Approximate values from a learned model for materials that may not exist:

Calculations on ScTaC2 [R-3m] with ML-r²SCAN yield a second-order elastic constant C13 of 124 GPa.
With ML-r²SCAN, we obtain for PdZnS4 [P21/c] a second-order elastic constant C13 of 50 GPa.
With ML-r²SCAN, we obtain for Pd3PtAs2 [Cmc21] a second-order elastic constant C13 of 130 GPa.
Calculations on PdV3S6 [P-1] with ML-r²SCAN yield a second-order elastic constant C13 of 41 GPa.
Calculations on Ag2MgO2 [Aem2] with ML-r²SCAN yield a second-order elastic constant C13 of 80 GPa.
Calculations on SrGaAu2Al2 [P-3m1] with ML-r²SCAN yield a second-order elastic constant C13 of 43 GPa.
With ML-r²SCAN, we obtain for YSc3C2Te2 [P3m1] a second-order elastic constant C13 of 55 GPa.
With ML-r²SCAN, we obtain for CaLa4Al5Sn [Cmc21] a second-order elastic constant C13 of 31 GPa.
With ML-r²SCAN, we obtain for Y4Zr3Co [P4/mmm] a second-order elastic constant C13 of 45 GPa.
With ML-r²SCAN, we obtain for Fe5Cu6In [Immm] a second-order elastic constant C13 of 102 GPa.
Calculations on Tb8BeAs5 [Amm2] with ML-r²SCAN+rVV10 yield a second-order elastic constant C13 of 41 GPa.
With ML-r²SCAN+rVV10, we obtain for (H3S)SbF6 [P-1] a second-order elastic constant C13 of 8 GPa.
With ML-r²SCAN, we obtain for Ca8Ir2Cu [C2/m] a second-order elastic constant C13 of 21 GPa.
With ML-r²SCAN, we obtain for La3Ru2Sn7 [Cmmm] a second-order elastic constant C13 of 59 GPa.
With ML-r²SCAN, we obtain for Cu2SbBi [P63/mmc] a second-order elastic constant C13 of 62 GPa.
With ML-r²SCAN, we obtain for La3Rh3Zn [Cmcm] a second-order elastic constant C13 of 73 GPa.